Approximate values: calculated results with some random noise added.

Property: migration barrier for 3D diffusion; system: H migration by the interstitial mechanism in InP (F-43m, zinc-blende, charge +1); approximate DFT-HSE06 value: about 1.19 eV.
Note that the approximate r²SCAN+rVV10 with HSE06 band edges VBO (LuNbO$_{4}$ relative to SrSe) for C2/c LuNbO4(110) on Fm-3m SrSe(100) is -1.94 eV.
In this work, the upper limit of the migration energy for three-dimensional diffusion for Au migration by the interstitial mechanism in SiC (P63mc, 4H, charge -1) at the approximate DFT-r2SCAN level is about 2.35 eV.
Approximate DFT-r2SCAN predicts the migration barrier for 3D diffusion for As diffusing interstitially in zinc-blende ZnSe (singly negative) (remark: In r2SCAN, at the highest saddle, a mostly filled level lies 0.18 eV above the host's conduction edge, so with that method's gap the defect may not hold this charge there) to be about 0.8 eV.
Checked the approximate DFT-r2SCAN lowest total energy found for defects 3.75 Å apart minus that of the nearest pair in the +3 charge state for Nb substituting for Zr complexed with an O vacancy defect in m-ZrO$_{2}$ and got 0.18 eV.
As for F on O's site in MgO (Fm-3m) (remark: at or just beyond a band edge in HSE06), the trap depth E$_{c}$ − E$_{t}$ (1+/1-) with approximate PBE0 comes out at about 0.21 eV.
The predicted lowest total energy found for defects 4.42 Å apart minus that of the nearest pair in the -4 charge state for C substituting for O complexed with Sr substituting for Hf in HfO$_{2}$ (Pca2$_{1}$), using approximate DFT-r2SCAN, is about -1.36 eV.
The approximate DFT-r2SCAN prediction for the E$_{seg}$,min of Ru dissolved in Co at 400 K is about -0.56 eV.
